However they are worded, all statements below give machine-learned estimates of the named method's results, not calculations or measurements. Some random noise has been added.

In the case of an interstitial B atom at the boundary between SiGe(001) and a film of GdSi (FeB type) (remark: an idealized interface), the interfacial segregation energy (energy at the preferred interface site, taking the semiconductor interior as zero) from surrogate r2SCAN meta-GGA is -3.5 eV.
Result for substitutional Se at the boundary between Ge(111) and a film of Bi (arsenic type) (remark: an idealized interface), surrogate r2SCAN meta-GGA level, dopant segregation energy (positive if the dopant prefers the semiconductor interior to every interface site): -1.4 eV.
Surrogate r2SCAN meta-GGA interfacial dopant segregation energy for an extra Ni atom between lattice sites in the interfacial region of Ag3Sb (relaxed from COD 1510041)/Si(111) (remark: an idealized interface): -0.9 eV.
With the surrogate r2SCAN meta-GGA functional, the segregation energy (dopant energy at the best interface site minus that inside the semiconductor) for substitutional N on the Si site at the boundary between Si(110) and a film of Nb3Rh (remark: an idealized interface) works out to -3.9 eV.
In this work, the bulk-to-interface segregation energy for substitutional N on the Ge site at the interface of Pt3Si (cementite type) on Ge(001) (remark: an idealized interface) at the surrogate r2SCAN meta-GGA level is -1.1 eV.
Surrogate r2SCAN meta-GGA puts the segregation energy (best interface site versus semiconductor bulk, negative values favour pile-up) for an interface between Zr2Si and Ge(001) containing a single Na interstitial (remark: an idealized interface) at -1.2 eV.
The segregation energy (best interface site versus semiconductor bulk, negative values favour pile-up) that surrogate r2SCAN meta-GGA assigns to substitutional Sn in the interfacial region of Sc3Si5/Si(001) (remark: an idealized interface) is about -0.4 eV.
The short answer is that the surrogate r2SCAN meta-GGA dopant segregation energy (best interface site relative to the semiconductor interior, negative if the interface is preferred) for a substitutional Al atom at an interface site in the Pd2Ge/Si(111) stack (remark: an idealized interface) is about -1.51 eV.
For the Nb_i defect placed at the Mo3Si-on-Si(110) interface (remark: an idealized interface), the surrogate r2SCAN meta-GGA segregation energy (negative when the best interface site is more stable than a site inside the semiconductor) is -1.85 eV.
If surrogate r2SCAN meta-GGA is used for Mg on the Si sublattice at the boundary between Si(001) and a film of Pt (remark: an idealized interface), the resulting interface segregation energy is about -3.6 eV.
The surrogate r2SCAN meta-GGA number for the solute segregation energy (energy with the dopant at its preferred interface site less that with it in the semiconductor) of the Mn interstitial at the interface between Sc (hcp) and SiGe(001) (remark: an idealized interface) is -1.5 eV.
Estimated solute segregation energy (energy with the dopant at its preferred interface site less that with it in the semiconductor) for an extra N atom between lattice sites located at the Ge(111)/Zr3Si2 (U3Si2 type) boundary (remark: an idealized interface) (surrogate r2SCAN meta-GGA): about -3.65 eV.
Here the segregation energy (best interface site versus semiconductor bulk, negative values favour pile-up) for the Co interstitial where Nb3Ge meets Si(001) (remark: an idealized interface) is given by surrogate r2SCAN meta-GGA as -2.43 eV.
